Estimates from a network trained on simulations for known or invented materials (not simulated directly).

At the ML-r2SCAN+rVV10 level, amorphous In54Si31Ge15 oxide (remark: a learned potential made the glass) shows a Young modulus of 87 GPa.